Approximate values from a learned model for materials that may not exist.

When Pt4O3 (C2/c) is calculated with ML-DFT (r2SCAN), the phonon band center is 292 cm-1.
When Zr6RhGa2 (P-62m) is calculated with ML-DFT (r2SCAN), the daylight transmittance of a 10 nm film is 22.3 %.
We ran ML-r2SCAN+rVV10 on CuC4N2H4Cl2 (#72) and found that its ∂Eg/∂p is -48 meV/GPa.
When GaNb2Pt (#11) is calculated with ML-DFT (r2SCAN), the imaginary part of the interband dielectric function at 1.25 eV is 32.9.
When CrO9Sn2Sr3 (#12) is calculated with ML-r2SCAN+U shifted to the HSE06 gap, the long-wavelength birefringence is 0.106.
We ran ML-DFT (r2SCAN) on ClNSr2 (#166) (300 K) and found that its median vg of heat-carrying phonons is 2.45 km s⁻¹.
When Sb on Te's site in LiBa3SiTe4I3 (P63) is calculated with ML-r2SCAN, against HSE06's band edges, the deepest defect level measured from the nearest band edge is 1.13 eV.
When Sc5Sn4Te (#115) is calculated with ML-r2SCAN+rVV10, the imaginary part of the interband dielectric function at 1 eV is 25.2.
We ran ML-r2SCAN+rVV10 on fcc Cu(100) deposited on orthorhombic RuP2(101) and found that its interface dipole Δ is -0.40 eV.
We ran ML-r2SCAN+rVV10 and r2SCAN on BaCaMgSbAs (Cmc21) and found that its elastic modulus c11 is 86 GPa.
When CoTi2Zn (#123) is calculated with ML-DFT (r2SCAN), the spin polarisation at the Fermi level is 40 %.
When amorphous Mg–In–W–O (14.2 at.% Mg, 11.7 at.% In, 10.6 at.% W and 63.5 at.% O) is calculated with ML-r2SCAN with HSE06's shift (remark: a learned potential made the glass; this method failed a lab check), the refractive index (633 nm) is 1.946.
When Bi2Cl9Na3 (#164) is calculated with ML-r2SCAN+rVV10 and r2SCAN, the αh is 6.2.
We ran ML-r2SCAN+rVV10 on Br6Cl3Fr3Sb2 (#164) and found that its m*_DOS,h is 1.36 m0.
When tetragonal ZnGeP2(110) deposited on cubic ZrO2(110), coincidence cell 2 is calculated with ML-r2SCAN+rVV10, the interface dipole Δ is 2.36 eV.
We ran ML-DFT (r2SCAN) on DyIn2Ni15Pd35Sb7 (#123) and found that its spectral width of the indefinite-permittivity range is 0.000 eV.